Estimated by a model fitted to DFT

Calculations on Fm-3m TiC(100) on Pnma Cs2S(001) with ML-estimated r²SCAN+rVV10 (remark: this method failed a lab check: work of separation) yield an interfacial work of separation of 0.42 J/m2.
With ML-estimated r²SCAN+rVV10, we obtain for the Ta2B(001)/CuAl2(110) interface an interfacial work of separation of 3.62 J/m2.
Calculations on R-3m NaErS2(10-14) on P-4m2 Si3Ge(110) [diamond structure (100)] with ML-estimated r²SCAN+rVV10 yield an interfacial work of separation of 0.93 J/m2.
Calculations on the TaS2(0001)/Pd2Si(10-10) interface with ML-estimated r²SCAN+rVV10 yield an interfacial work of separation of 1.26 J/m2.
With ML-estimated r²SCAN+rVV10, we obtain for the PdTe2(0001)/ZrSi2(021) interface an interfacial work of separation of 1.11 J/m2.
With ML-estimated r²SCAN+rVV10, we obtain for the KAlF4(001)/BaS3(001) interface an interfacial work of separation of 0.17 J/m2.
Calculations on the In(101)/NiF2(101) interface with ML-estimated r²SCAN+rVV10 (remark: this method failed a lab check: work of separation) yield an interfacial work of separation of 0.47 J/m2.
Calculations on Au(111)/Li2CO3(001) with ML-estimated r²SCAN+rVV10 (remark: this method failed a lab check: a work of adhesion's change between two substrates) yield an interfacial work of separation of 0.44 J/m2.
Calculations on Nb(110)/VB(101) with ML-estimated r²SCAN+rVV10 (remark: this method has passed no lab check, and failed one on pairs that react) yield an interfacial work of separation of 4.67 J/m2.
Calculations on the ThNi2(0001)/BaGeO3(001) interface with ML-estimated r²SCAN+rVV10 (remark: this method failed a lab check: work of separation) yield an interfacial work of separation of 0.94 J/m2.
With ML-estimated r²SCAN+rVV10, we obtain for the PdTe(10-10)/cubic GeTe(110) interface (remark: this method failed a lab check: work of separation) an interfacial work of separation of 0.83 J/m2.
Calculations on the Ho(10-10)/Hf(0001) interface with ML-estimated r²SCAN+rVV10 yield an interfacial work of separation of 3.03 J/m2.